Surrogate-model predictions

tetragonal Ti2N (110)/tetragonal WSi2 (101) interface / estimated r2SCAN+rVV10 / work of separation 4.58 J/m²
α-V2C (010)/cubic GaN (110) interface / estimated r2SCAN+rVV10 (remark: this method failed a lab check: work of separation) / work of separation 3.52 J/m²
cubic TaN (100)/TiSi2 (021) [Cmcm] interface / estimated r2SCAN+rVV10 / work of separation 2.18 J/m²
hexagonal Cr2AlC (0001)/tetragonal BaTiO3 (100) interface / estimated r2SCAN+rVV10 (remark: this method failed a lab check: work of separation) / work of separation 2.61 J/m²